Estimates, from a fitted model

# ML-estimated band gap [eV]; ML-estimated formation enthalpy [eV per atom]
K₂PdSe₂O₈, 2.3 -1.23
YTlP2O6, 4.5 -2.69
Na₂Zr₂Hg₃Se₈, 1.7 -0.94
K4TaN3, 2.1 -0.57
InSb₂O₄I, 2.3 -1.40
Y₂CdO₄ (#139), 4.1 -3.16
Zn₀.₄₉Mn₀.₅₁Ga₂Se₄, 2.4 -0.81
Mn7Bi0.98Er0.02O12, 1.2 -1.93
Ba2Pd(AsO4)2, 2.6 -2.14
Mo₀.₂₂W₀.₇₈S₂ (#194), 2.0 -0.92
LiSmCuO₃, 1.5 -2.39
Ga1.7Cu0.18S2.82, 2.6 -0.91
CsTbSnS₄, 2.6 -1.47
Ge₀.₈₅Sn₀.₁₅, 0.40 0.02
R-3c Sr3N2, 1.0 -0.71
NdMnS4, 1.5 -1.39
La₂Hf₀.₄₈Zr₁.₅₂O₇, 4.8 -3.87
Na2MnSn2S6, 1.9 -0.86
K₂HfF₂(TeO₃)₂ (#64), 4.1 -2.33
SnCBr2O2, 3.5 -1.02
Cr₂HfO₈, 2.2 -2.20
K₂AgSbBr₆, 2.2 -1.16
CsCuGdSe₃, 1.6 -1.46